Machine-learning estimates, not calculations

formula, symmetry, case, theory, remark, result
θ-Al2O3, -, Cl on O's site next to F on O's site, surrogate HSE06, shallow levels aren't counted, (+2/0) level measured from the valence band maximum 5.24 eV
monoclinic HfO2, -, W on Hf's site next to interstitial Ni, ML-HSE06, shallow levels aren't counted, transition level below conduction band (-3/-4) 0.05 eV
BN, -, "interstitial Au carrying total charge +1, zinc-blende", ML-predicted r2SCAN, -, rate-limiting migration barrier 1.33 eV
4H-SiC, P63mc, vacant C site beside a Co atom occupying a Si site, ML-predicted HSE06, shallow levels aren't counted, 0/-1 ionization level above the VBM 2.01 eV
GeO2, P3121, "W migration by the interstitial mechanism, α-quartz, charge 0", estimated r2SCAN, -, migration barrier 1.74 eV